Machine-learning estimates, not calculations

- P4/mbm V3B2(100)/Fddd Ag2SeO4(011) interface: surrogate r2SCAN+rVV10 (remark: this method failed a lab check: work of separation) work of separation 4.11 J/m²
- Pm-3m LiTl(110)/F-43m GaN(110) interface: surrogate r2SCAN+rVV10 (remark: this method failed a lab check: work of separation) work of separation 1.42 J/m²